These calculated values have been blurred a little, so none is exact

{"formula": "4H-carborundum", "case": "Ti–vacancy complex (TiSi–VSi)", "xc": "approximate HSE06", "remark": "Ti_Si–v_Si(-1) can rearrange into a lower defect; Ti_Si–v_Si can rearrange into a lower defect", "transition level above valence band (-1/-2) [eV]": 2.15}
{"formula": "polar orthorhombic hafnium(IV) oxide", "sg": "Pca21", "case": "Sc–H complex (Sc_Hf–H_i)", "xc": "approximate HSE06", "transition level above valence band (0/-2) [eV]": 4.24}